ML-r2SCAN+U shifted to the HSE06 gap predicts that InCr2ZrBa2F13 [P1] has an estimated onset above band gap of 0.11 eV.
ML-r2SCAN shifted to the HSE06 gap + spin-orbit coupling predicts that RbP2IO8 [C2/m] has an estimated onset above band gap of 0.14 eV.
ML-r2SCAN shifted to the HSE06 gap predicts that hafnium carbodiimide [P2_1/c] has an estimated onset above band gap of 0.22 eV.
ML-r2SCAN+rVV10 shifted to the HSE06 gap gives PtRbCsS2 [C2] an estimated onset above band gap of 0.61 eV.
ML-r2SCAN+rVV10 shifted to the HSE06 gap predicts that C12H12F4O2 [C2/c] has an estimated onset above band gap of 0.08 eV.
ML-r2SCAN shifted to the HSE06 gap gives Ba2HoTaO6 [Fm-3m] (remark: 4f levels left out) an estimated onset above band gap of 0.21 eV.
ML-r2SCAN shifted to the HSE06 gap predicts that Ca8As3NF4 [P-1] has an estimated onset above band gap of 0.11 eV.
ML-r2SCAN shifted to the HSE06 gap + spin-orbit coupling predicts that Bi2AcK3S6 [C2/m] has an estimated onset above band gap of 0.18 eV.
ML-r2SCAN+U shifted to the HSE06 gap predicts that NiNa6Cl8 [Fm-3m] has an estimated onset above band gap of 0.22 eV.
ML-r2SCAN+rVV10 shifted to the HSE06 gap predicts that Cs4LiAt5 [R-3m] has an estimated onset above band gap of 0.09 eV.
ML-r2SCAN+U+rVV10 shifted to the HSE06 gap gives RuCrBr6 [C2] an estimated onset above band gap of 0.11 eV.
ML-r2SCAN+rVV10 shifted to the HSE06 gap gives SnK2I2Br4 [I4/mmm] an estimated onset above band gap of 0.59 eV.
ML-r2SCAN+U shifted to the HSE06 gap predicts that IrCoCa3O6 [C2/c] has an estimated onset above band gap of 0.05 eV.
ML-r2SCAN shifted to the HSE06 gap predicts that PdNd2MgO5 [P4/mbm] (remark: 4f levels left out) has an estimated onset above band gap of 0.21 eV.
ML-r2SCAN shifted to the HSE06 gap predicts that BiHgAl3Nb2Cl4O10 [Amm2] has an estimated onset above band gap of 0.36 eV.
ML-r2SCAN shifted to the HSE06 gap predicts that Cs2BiI5O15 [Aem2] has an estimated onset above band gap of 0.11 eV.
ML-r2SCAN+U shifted to the HSE06 gap gives CoZnCa6O8 [P3_112] an estimated onset above band gap of 0.41 eV.
ML-r2SCAN+rVV10 shifted to the HSE06 gap predicts that Ac2Mg2Ge3Pb2Cl14 [Imma] has an estimated onset above band gap of 0.14 eV.
ML-r2SCAN shifted to the HSE06 gap + spin-orbit coupling predicts that PaBiO4 [Cmcm] has an estimated onset above band gap of 0.39 eV.
ML-r2SCAN+rVV10 shifted to the HSE06 gap gives RbAgFe2Cl8 [P-3] an estimated onset above band gap of 0.04 eV.
ML-r2SCAN shifted to the HSE06 gap predicts that barium zinc oxysulfide [P2_12_12_1] has an estimated onset above band gap of 0.11 eV.
ML-r2SCAN+rVV10 shifted to the HSE06 gap predicts that LiRb2AsS4 [I-42m] has an estimated onset above band gap of 0.57 eV.
ML-r2SCAN+rVV10 shifted to the HSE06 gap gives Rb3NaCe2S6 [C2/m] an estimated onset above band gap of 0.12 eV.
ML-r2SCAN+rVV10 shifted to the HSE06 gap gives Te4H2N2PbO5S [P2_1] an estimated onset above band gap of 0.14 eV.
ML-r2SCAN shifted to the HSE06 gap predicts that InSiSbO6 [P-31c] has an estimated onset above band gap of 0.22 eV.
ML-r2SCAN+rVV10 shifted to the HSE06 gap gives BiAgCl4 [P2/m] an estimated onset above band gap of 0.45 eV.
ML-r2SCAN+rVV10 shifted to the HSE06 gap predicts that Y4ZnTe7 [P-3m1] has an estimated onset above band gap of 0.86 eV.
ML-r2SCAN+U+rVV10 shifted to the HSE06 gap predicts that Li4Se2Cl3F9 [P-4n2] has an estimated onset above band gap of 0.13 eV.
ML-r2SCAN shifted to the HSE06 gap predicts that Sc5Nd3O12 [Ia-3d] (remark: 4f levels left out) has an estimated onset above band gap of 0.57 eV.
ML-r2SCAN+U shifted to the HSE06 gap gives MnBaAsPO8 [C2/m] an estimated onset above band gap of 0.12 eV.
ML-r2SCAN shifted to the HSE06 gap + spin-orbit coupling gives Bi2RbCl7 [P-1] an estimated onset above band gap of 0.05 eV.
ML-r2SCAN+rVV10 shifted to the HSE06 gap predicts that Na3Ce2InS6 [C2/m] has an estimated onset above band gap of 0.10 eV.